Q: What does ML-HSE06 give for ReLi3O5 [P3_121]?
A: The high-frequency dielectric constant ε∞ is 3.2.

Task: estimate the ML-r2SCAN result for BaB5O7N [Pna2_1].
Answer: high-frequency dielectric constant ε∞ 3.0

Task: estimate the ML-HSE06 + SOC result for the Al0.8125Ga0.1875P/GaAs0.875P0.125 interface, (001) orientation, at the in-plane lattice constant of AlP (remark: this method failed a lab check).
Answer: hole barrier from Al0.8125Ga0.1875P into GaAs0.875P0.125 -1.1 eV

Task: estimate the ML-r²SCAN+rVV10 with HSE06 band edges result for GeS monolayer/CoSi2(110) (remark: this method failed a lab check).
Answer: Schottky barrier Φn 1.2 eV

Q: What does ML-r2SCAN give for YbSc3B4O12 [P-1]?
A: The shear modulus μ is 69 GPa.

Q: What does ML-r2SCAN give for Li3Ga3Se2S4 [P-4]?
A: The high-frequency dielectric constant ε∞ is 4.8.

Task: estimate the ML-r²SCAN+rVV10 with HSE06 band edges result for Fm-3m PrH2(110) on I-42d MgGeP2(110) (remark: this method failed a lab check; 4f levels left out).
Answer: Schottky barrier Φn 0.7 eV

Task: estimate the ML-PBEsol result for the (110) surface of Al2In3Ga12Fe18 [P422].
Answer: work function φ 4.5 eV

Q: What does ML-r²SCAN+rVV10 with HSE06 band edges give for rhombohedral NaYS2(10-14) with a trigonal Ti2O(0001) overlayer (remark: this method failed a lab check)?
A: The Schottky barrier Φn is 0.2 eV.

Task: estimate the ML-r²SCAN+rVV10 result for a-GeAsSeS (atomic ratio Ge:As:Se:S = 13:24:41:22) (remark: a learned potential made the glass).
Answer: formation energy -0.1 eV atom⁻¹

Q: What does ML-r2SCAN give for BaLi2ClF3 [Aea2]?
A: The static εr is 9.

Task: estimate the ML-r2SCAN result for amorphous Nb66P18Mo10Sc6 (remark: a learned potential made the glass; the modulus is about 15% above a fully relaxed glass's).
Answer: E 150 GPa

Q: What does ML-HSE06 give for Cu5Zr3BSeO10 [P31m]?
A: The estimated band-gap energy is 2.3 eV.

Q: What does ML-RPBE give for the (100) surface of Mg4Fe6CuGe2Ru3Pt2 [Cmmm]?
A: The OH adsorption energy (RPBE) is -0.7 eV.

Task: estimate the ML-r²SCAN with HSE06 band edges result for O vacancy in Ni3Ba2O8 [R-3m] (in the growth that favours it most) (remark: further charges may be stable).
Answer: defect formation energy E^f for a mid-gap Fermi level 0.9 eV

Q: What does ML-r2SCAN give for the VN–Ge(001) interface?
A: The interfacial energy σ is 1.0 J m⁻².

Task: estimate the ML-HSE06 + SOC result for the In0.1875Ga0.8125As/Hg0.0625Zn0.9375S0.5625Te0.4375 interface, (001) orientation, at the in-plane lattice constant of GaAs (remark: this method failed a lab check).
Answer: electron barrier from In0.1875Ga0.8125As into Hg0.0625Zn0.9375S0.5625Te0.4375 0.5 eV

Task: estimate the ML-r2SCAN result for a-HfSiO4 covered by Cd3Pb (remark: a learned potential made the glass).
Answer: unrelaxed Wad 0.2 J m⁻²

Task: estimate the ML-r²SCAN+rVV10 result for Ir(111) on KTaO3(110) (cubic perovskite structure) (remark: this method failed a lab check).
Answer: work of separation (WoS) 1.0 J m⁻²

Task: estimate the ML-r2SCAN result for Sr4NaSi4Sb8F [P4nc].
Answer: hole effective mass mp* 0.4 m0

Task: estimate the ML-r2SCAN result for Ni with P in solid solution (550 K).
Answer: Gibbs free energy of grain boundary segregation -1.1 eV

Q: What does ML-r2SCAN give for amorphous CaFeSi alloy (atomic ratio Ca:Fe:Si = 78:8:14) (remark: a learned potential made the glass)?
A: The formation energy is 0.0 eV atom⁻¹.

Task: estimate the ML-r2SCAN result for GaAl2B3P6 [C2] (remark: without LO-TO splitting).
Answer: ω_max(Γ) 702 cm-1

Q: What does ML-r²SCAN with HSE06 band edges give for a N-on-O substitution (N(O)) in In2Ba3O6 [I4/mmm] (in the growth regime where the defect forms most readily) (remark: further charges may be stable)?
A: The defect formation energy E^f for a mid-gap Fermi level is 2.5 eV.

Task: estimate the ML-r2SCAN result for the (001) surface of SrLu8Nb5Si12 [C2221].
Answer: work function φ 2.9 eV

Task: estimate the ML-HSE06 + SOC result for the In0.1875Ga0.8125N/In0.0625Al0.1875Ga0.75N interface, (10−10) orientation, at the in-plane lattice constant of GaN (remark: this method failed a lab check).
Answer: hole barrier from In0.1875Ga0.8125N into In0.0625Al0.1875Ga0.75N 0.2 eV

Q: What does ML-r2SCAN give for Zn2V5C3 [R-3m]?
A: The shear modulus μ is 126 GPa.

Task: estimate the ML-r²SCAN+rVV10 result for SnIn5Ca6 [Cmmm].
Answer: bulk modulus K 40 GPa

Task: estimate the ML-r2SCAN result for In3Ir12WB2 [P-4m2].
Answer: formation energy per atom -0.2 eV atom⁻¹

Task: estimate the ML-r²SCAN+U result for Y2Te2S7 [C2/m].
Answer: hole effective mass mp* 0.9 m0

Task: estimate the ML-r2SCAN result for the (011) surface plane of NaIn5Hf2B8O24 [P-1].
Answer: surface energy 1.0 J m⁻²

Task: estimate the ML-r2SCAN result for the (201) surface plane of CoLaSb2 [P4/nmm].
Answer: surface energy 0.8 J m⁻²